Ca₅P₃O₁₃ (P-6, #174) by ML-r²SCAN+U → magnetic moment 0.001 Bohr magnetons per atom